Machine-learning estimates, not calculations

1. hexagonal Pt<sub>2</sub>Ge(10-10) covered by orthorhombic CuTe(001): ML-predicted r2SCAN+rVV10 interface separation energy 0.97 J m⁻²
2. hexagonal Li<sub>3</sub>As(10-10) covered by hexagonal BeO(10-10): ML-predicted r2SCAN+rVV10 interface separation energy 0.78 J m⁻²
3. hexagonal NbAu<sub>2</sub>(10-11) covered by hexagonal Ta<sub>2</sub>GaC(0001): ML-predicted r2SCAN+rVV10 interface separation energy 4.67 J m⁻²
4. monoclinic Ba<sub>2</sub>ZnO<sub>3</sub>(001) covered by cubic YPt<sub>3</sub>(100): ML-predicted r2SCAN+rVV10 (remark: this method failed a lab check: work of separation) interface separation energy 1.36 J m⁻²
5. I4/mcm Cr5B3(001) on R-3m NaTmS2(10-14): ML-predicted r2SCAN+rVV10 (remark: this method failed a lab check: work of separation) interface separation energy 2.37 J m⁻²
6. trigonal CaCd<sub>2</sub>P<sub>2</sub>(10-11) covered by trigonal Co<sub>2</sub>AlSi<sub>2</sub>(0001): ML-predicted r2SCAN+rVV10 (remark: this method failed a lab check: work of separation) interface separation energy 0.99 J m⁻²
7. trigonal La<sub>2</sub>O<sub>3</sub>(0001) covered by hexagonal YCuO<sub>2</sub>(10-10): ML-predicted r2SCAN+rVV10 interface separation energy 1.45 J m⁻²
8. tetragonal AuI(001) covered by rhombohedral Ti<sub>8</sub>C<sub>5</sub>(0001): ML-predicted r2SCAN+rVV10 (remark: this method failed a lab check: work of separation) interface separation energy 2.08 J m⁻²
9. P6/mmm NbAu2(11-20) on Pm-3m SrTiO3(100): ML-predicted r2SCAN+rVV10 (remark: this method failed a lab check: work of separation) interface separation energy 2.12 J m⁻²
10. Pm-3m BaNbO3(100) on Im-3m Nb(111): ML-predicted r2SCAN+rVV10 interface separation energy 2.92 J m⁻²
11. Im-3m Fe(110) on P42/mnm IrO2(101): ML-predicted r2SCAN+rVV10 interface separation energy 3.97 J m⁻²
12. CoAl(110)–N-terminated Ti<sub>3</sub>AlN(111) interface: ML-predicted r2SCAN+rVV10 (remark: this method has passed no lab check, and failed one on pairs that react) work of interfacial separation per unit area 3.22 J m⁻²
13. Fm-3m Au(110) on Fm-3m Ni(100): ML-predicted r2SCAN+rVV10 interface separation energy 3.22 J m⁻²
14. orthorhombic Sr<sub>2</sub>SnS<sub>4</sub>(100) covered by cubic SmRh(100): ML-predicted r2SCAN+rVV10 (remark: this method failed a lab check: work of separation) interface separation energy 1.83 J m⁻²
15. hexagonal TiB<sub>2</sub>(0001) covered by hexagonal Pm(0001): ML-predicted r2SCAN+rVV10 interface separation energy 3.94 J m⁻²
16. tetragonal ZrO<sub>2</sub>(001) covered by monoclinic Pt<sub>5</sub>Se<sub>4</sub>(001): ML-predicted r2SCAN+rVV10 (remark: this method failed a lab check: work of separation) interface separation energy 0.51 J m⁻²